- CdGd3Tb4C8 in R3m: ML-r2SCAN modulus of elasticity in shear 54 GPa
- Nb8V12As15Pd2C3 in R-3m, rhombohedral: ML-r2SCAN electron-phonon resistivity at 300 K 115 μΩ·cm
- MoZr gate on a-SiO2: ML-r2SCAN (remark: a learned potential made the glass; this method failed a lab check) effective work function 3.69 eV
- a-As13Te21S66 (at.%): ML-r²SCAN+rVV10 (remark: a learned potential made the glass) energy of formation from the elements 0.08 eV atom⁻¹
- a-(SiO2)0.46(GeO2)0.29(SrO)0.25: ML-r²SCAN+rVV10 (remark: a learned potential made the glass) energy of formation from the elements -2.70 eV atom⁻¹
- a-Hf0.77Al0.23O0.85N0.69: ML-r²SCAN with HSE06's shift (remark: a learned potential made the glass; this method failed a lab check) predicted optical band gap (Tauc) 3.47 eV
- Eu on InAlP2(001): ML-r2SCAN interface energy per unit area -2.60 J m⁻²
- O in Ag at 900 K: ML-r2SCAN GB segregation free energy -0.32 eV